Machine-learning estimates, not calculations

Compound & Space group & Case & Functional & Remark & Result \\
\hline
β-N₄Si₃ & - & Ca-on-Si substitution next to antisite Si on the N sublattice & surrogate HSE06 & shallow levels aren't counted & transition level (1+/3+) below Ec 4.4 eV \\
diamond cubic Si & Fd-3m, cubic & interstitial Co next to interstitial Mn & surrogate HSE06 & - & binding energy of the complex for Coᵢ× + Mnᵢ× ⇌ (Coᵢ–Mnᵢ)× (energy cost of separating the pair) 0.75 eV \\
monoclinic HfO₂ & P2₁/c, monoclinic & F-on-O substitution next to interstitial C & ML-HSE06 & - & binding energy of the complex for neutral defects (energy cost of separating the pair) 2.47 eV \\
2H-MoS₂ & P6₃/mmc, hexagonal & Nb-on-Mo substitution next to a P-on-Mo substitution & estimated HSE06 & - & binding energy of the complex for Nb_Mo′ + P_Mo′ ⇌ (Nb_Mo–P_Mo)′′ (energy cost of separating the pair) -0.38 eV \\
CdTe & F-43m & Mo migration by the interstitial mechanism, zinc-blende, charge +3 & estimated r2SCAN & - & migration barrier 1.13 eV \\
c-BN & - & Li-on-B substitution next to interstitial Cl & surrogate HSE06 & - & binding energy of the complex for Li_B× + Clᵢ• ⇌ (Li_B–Clᵢ)• (energy cost of separating the pair) 2.21 eV \\
β-Ga₂O₃ & C2/m, monoclinic & Nb-on-Ga substitution next to an O interstitial & surrogate HSE06 & - & binding energy of the complex for Fermi energy at the conduction band edge (energy cost of separating the pair) 1.19 eV \\
hexagonal La₂O₃ & P-3m1, trigonal & Nb-on-La substitution next to interstitial Co & ML-predicted HSE06 & shallow levels aren't counted & acceptor level (1-/0) below Ec 0.71 eV \\
bixbyite O₃Y₂ & - & As-on-O substitution next to a Lu-on-Y substitution & ML-estimated HSE06 & - & binding energy of the complex for neutral defects (energy cost of separating the pair) 0.27 eV \\
zinc-blende ZnSe & F-43m & Cl on Se's site next to W on Zn's site & ML-HSE06 & shallow levels aren't counted & triple donor level (2+/3+) above Ev 0.54 eV \\
3C-CSi & - & Al-on-Si substitution next to a Cl-on-C substitution & ML-predicted HSE06 & shallow levels aren't counted & double donor level (1+/2+) below Ec 0.39 eV \\
wurtzite GaN & P63mc & Ca on Ga's site next to Sc on Ga's site & estimated HSE06 & shallow levels aren't counted & donor level (0/1+) above Ev 0.07 eV \\
rutile O₂Sn & - & diffusion of interstitial W, q = +4 & ML-predicted r2SCAN & - & migration barrier 1.48 eV \\
fluorite CaF₂ & - & interstitial Co next to interstitial Li & estimated HSE06 & - & binding energy of the complex for Fermi energy at the conduction band edge (energy cost of separating the pair) 0.18 eV \\
tetragonal O₂Zr & - & diffusion of Zr-site Sn via Zr vacancies, q = -4 & estimated r2SCAN & - & migration barrier 2.99 eV \\
cubic BAs & F-43m & Ge on B's site next to interstitial Co & ML-estimated HSE06 & shallow levels aren't counted & donor level (0/1+) above Ev 1.65 eV \\
rock-salt MgO & - & diffusion of O-site Se via O vacancies, q = +2 & surrogate HSE06 & - & migration barrier 2.87 eV \\
indium gallium zinc oxide InGaZnO₄ & P2/m, monoclinic & Ca-on-Ga substitution next to a Ti-on-In substitution, ordered alloy & ML-estimated HSE06 & - & binding energy of the complex for Ca_Ga′ + Ti_In• ⇌ (Ca_Ga–Ti_In)× (energy cost of separating the pair) 0.48 eV \\
sapphire (Al₂O₃) & - & Re-on-Al substitution next to interstitial N & ML-predicted HSE06 & - & binding energy of the complex for Re_Al•• + Nᵢ× ⇌ (Re_Al–Nᵢ)•• (energy cost of separating the pair) 0.85 eV \\
2H-S₂W & - & Zn-on-W substitution next to interstitial C & estimated HSE06 & shallow levels aren't counted & donor level (0/1+) above Ev 0.09 eV \\
wurtzite AlN & P6₃mc, hexagonal & La-on-Al substitution next to a S-on-N substitution & ML-estimated HSE06 & shallow levels aren't counted & double donor level (1+/2+) above Ev 0.19 eV \\
ZB InP & - & C-on-P substitution next to a Re-on-In substitution & ML-predicted HSE06 & - & binding energy of the complex for C_P′ + Re_In• ⇌ (C_P–Re_In)× (energy cost of separating the pair) 0.46 eV \\
sinoite (N₂OSi₂) & - & As-on-O substitution next to a B-on-Si substitution & ML-estimated HSE06 & - & binding energy of the complex for As_O•• + B_Si• ⇌ (As_O–B_Si)••• (energy cost of separating the pair) 3.56 eV \\
HfZrO4 & Pc & P on Hf's site next to a vacancy of Hf, an ordered alloy & ML-predicted HSE06 & - & binding energy of the complex for neutral defects (energy cost of separating the pair) 3.89 eV \\
α-quartz GeO₂ & P3₁21, trigonal & C-on-Ge substitution next to interstitial F & surrogate HSE06 & - & binding energy of the complex for neutral defects (energy cost of separating the pair) 0.99 eV \\
zinc-blende TeZn & - & Al-on-Zn substitution next to a Sn-on-Zn substitution & surrogate HSE06 & shallow levels aren't counted & transition level (1+/3+) above Ev 0.64 eV \\
ordered zinc-blende GeSi & - & diffusion of interstitial Mn, q = +3 & ML-estimated r2SCAN & - & migration barrier 0.87 eV \\
α-quartz O₂Si & - & Sc-on-Si substitution next to a Si-site vacancy & ML-HSE06 & - & binding energy of the complex for Sc_Si′ + V_Si′′′′ ⇌ (Sc_Si–V_Si)′′′′′ (energy cost of separating the pair) -1.42 eV \\
ceria (CeO₂) & Fm-3m, cubic & Mg-on-Ce substitution next to an O-site vacancy & surrogate HSE06 & shallow levels aren't counted & transition level (0/2+) above Ev 0.94 eV \\
cubic GaP & - & C-on-Ga substitution next to a P-site vacancy & ML-HSE06 & shallow levels aren't counted & acceptor level (1-/0) below Ec 0.74 eV \\
O₄SiZr & I4₁/amd, tetragonal & Mg-on-Si substitution next to a Mg-on-Zr substitution & ML-HSE06 & shallow levels aren't counted & transition level (4-/3-) above Ev 2.73 eV \\
anatase O₂Ti & - & diffusion of Ti-site Fe via Ti vacancies, q = 0 & estimated r2SCAN & - & migration barrier 2.29 eV \\